ML estimates for real and hypothetical materials.

GeAsSe(001) (Pnna) covered by Ta$_2$Si(101) (I4/mcm)
functional: ML-r²SCAN+rVV10 with HSE06 band edges
remark: this method failed a lab check
electron barrier: 1.3 eV

Pm-3m TbZn(110) on F-43m BAs(110)
functional: ML-r²SCAN+rVV10 with HSE06 band edges
remark: this method failed a lab check; 4f levels left out
electron barrier: 1.3 eV

P63/mmc Ru(10-10) on Imma Zn2SnO4(010) [spinel (110)]
functional: ML-r²SCAN+rVV10 with HSE06 band edges
remark: this method failed a lab check
electron barrier: 0.3 eV

CdSiAs$_2$(101) (I-42d) covered by Sn(100) (I4$_1$/amd)
functional: ML-r²SCAN+rVV10 with HSE06 band edges
remark: this method failed a lab check
electron barrier: 0.8 eV

AlNbO$_4$(001) (C2/m) covered by V$_3$Sb(110) (Pm-3n)
functional: ML-r²SCAN+rVV10 with HSE06 band edges
remark: this method failed a lab check
electron barrier: 0.6 eV

NaI(100) (Fm-3m) covered by ScAs(100) (Fm-3m)
functional: ML-r²SCAN+rVV10 with HSE06 band edges
remark: this method failed a lab check
electron barrier: 2.1 eV

Bi$_2$MgO$_6$(100) (P4$_2$/mnm) covered by Y$_4$C$_5$(010) (Pbam), fit 2
functional: ML-r²SCAN+rVV10 with HSE06 band edges
remark: this method failed a lab check
electron barrier: -1.0 eV

Cmcm ScGe2(010) on Pnma TlAgTe(001)
functional: ML-r²SCAN+rVV10 with HSE06 band edges
remark: this method failed a lab check
electron barrier: 0.2 eV

MgAl$_2$O$_4$(110) (Fd-3m) covered by Cu$_3$Au(100) (Pm-3m)
functional: ML-r²SCAN+rVV10 with HSE06 band edges
remark: this method failed a lab check
electron barrier: 3.3 eV

Ca$_3$V$_2$O$_8$(100) (C2/m) covered by C(0001) (P6$_3$/mmc)
functional: ML-r²SCAN+rVV10 with HSE06 band edges
remark: this method failed a lab check
electron barrier: 1.6 eV

Gd$_3$GaO$_6$(110) (Cmc2$_1$) covered by PtGe(001) (Pnma)
functional: ML-r²SCAN+rVV10 with HSE06 band edges
remark: this method failed a lab check; 4f levels left out
electron barrier: 2.1 eV

BaS(100) (Fm-3m) covered by NiAl(110) (Pm-3m), fit 2
functional: ML-r²SCAN+rVV10 with HSE06 band edges
remark: this method failed a lab check
electron barrier: 0.8 eV

CaZn$_2$As$_2$(0001) (P-3m1) covered by Er(0001) (P6$_3$/mmc)
functional: ML-r²SCAN+rVV10 with HSE06 band edges
remark: this method failed a lab check; 4f levels left out
electron barrier: 0.6 eV

R-3m PdCoO2(01-12) on F-43m AgI(110)
functional: ML-r²SCAN+rVV10 with HSE06 band edges
remark: this method failed a lab check
electron barrier: 1.2 eV

ZnIn$_2$Te$_4$(100) (I-4) covered by NiAl(110) (Pm-3m), fit 3
functional: ML-r²SCAN+rVV10 with HSE06 band edges
remark: this method failed a lab check
electron barrier: 0.8 eV

Pnma HfSi(210) on Pmc21 ScAlN2(110) [wurtzite (10-10)]
functional: ML-r²SCAN+rVV10 with HSE06 band edges
remark: this method failed a lab check
electron barrier: 1.7 eV

ZnPtF$_6$(11-20) (R-3) covered by WSi$_2$(110) (I4/mmm), fit 2
functional: ML-r²SCAN+rVV10 with HSE06 band edges
remark: this method failed a lab check
electron barrier: 1.0 eV

BaNb$_2$O$_6$(021) (C222$_1$) covered by Pt$_2$Si(100) (I4/mmm)
functional: ML-r²SCAN+rVV10 with HSE06 band edges
remark: this method failed a lab check
electron barrier: 0.7 eV

SrTiO$_3$(100) (Pm-3m) covered by W$_2$C(101) (Pbcn)
functional: ML-r²SCAN+rVV10 with HSE06 band edges
remark: this method failed a lab check
electron barrier: 0.3 eV

P63/mmc Be(0001) on R-3m Bi2Te3(0001)
functional: ML-r²SCAN+rVV10 with HSE06 band edges
remark: this method failed a lab check
electron barrier: -0.4 eV

Ag$_2$O$_3$(010) (Fdd2) covered by TaRu(110) (P4/mmm)
functional: ML-r²SCAN+rVV10 with HSE06 band edges
remark: this method failed a lab check
electron barrier: 0.3 eV

Pm-3m PdCu3(110) on F-43m BP(110)
functional: ML-r²SCAN+rVV10 with HSE06 band edges
remark: this method failed a lab check
electron barrier: 1.3 eV

Zn$_2$SnO$_4$(010) (Imma) [spinel (110)] covered by Er(10-11) (P6$_3$/mmc)
functional: ML-r²SCAN+rVV10 with HSE06 band edges
remark: this method failed a lab check; 4f levels left out
electron barrier: -0.2 eV

Ca$_2$Nb$_2$O$_7$(110) (Fd-3m) covered by Ta$_3$B$_2$(111) (P4/mbm)
functional: ML-r²SCAN+rVV10 with HSE06 band edges
remark: this method failed a lab check
electron barrier: 0.5 eV